# ML estimates for materials that may not exist (not simulated directly)

Within ML-r2SCAN+U, tetragonal Ba1 Fe6 K2 O11 (P4bm) is found to have an electron effective mass of 18.8 electron masses. orthorhombic Cl8 Co2 Fe1 (Fmm2) was studied in ML-r2SCAN+U, where its electron effective mass equals 14.3 electron masses. triclinic C14H10N2O2 (P-1) was studied in ML-r2SCAN+rVV10, where its electron effective mass equals 4.5 electron masses. orthorhombic C5H9ErN2O8 (C2221) was studied in ML-r2SCAN+rVV10, where its electron effective mass equals 6.7 electron masses. Within ML-r2SCAN+rVV10, monoclinic Ba1 Ge2 La2 S8 (Cc) is found to have an electron effective mass of 2.9 electron masses. LaSi3O2 (P-3m1) was studied in ML-r²SCAN, where its electron effective mass equals 0.51 electron masses. Sb2(SO4)3 (P21/c) was studied in ML-r²SCAN, where its electron effective mass equals 2.18 electron masses. tetragonal Cl5 Cs2 O1 Re1 (I4mm) was studied in ML-r2SCAN+rVV10, where its electron effective mass equals 5.8 electron masses. monoclinic P5 Tm1 (P21/m) was studied in ML-r²SCAN, where its electron effective mass equals 0.45 electron masses. Within ML-r2SCAN+rVV10, tetragonal Mg2 S4 Sn1 (P4122) is found to have an electron effective mass of 0.46 electron masses. orthorhombic Pa1 Rb3 Se4 (Cmmm) was studied in ML-r2SCAN+rVV10, where its electron effective mass equals 8.8 electron masses. Within ML-r²SCAN, monoclinic Cu2 Gd1 O4 (C2/c) is found to have an electron effective mass of 1.30 electron masses. tetragonal Ac1 H1 O1 (P4/nmm) was studied in ML-r²SCAN, where its electron effective mass equals 0.61 electron masses. Sr4SeS3 (Pm-3m) was studied in ML-r2SCAN+rVV10, where its electron effective mass equals 0.42 electron masses. monoclinic Na1 O3 S1 (P21/c) was studied in ML-r²SCAN, where its electron effective mass equals 2.32 electron masses. Within ML-r²SCAN, monoclinic I1 La1 O8 Re2 (C2/m) is found to have an electron effective mass of 2.43 electron masses.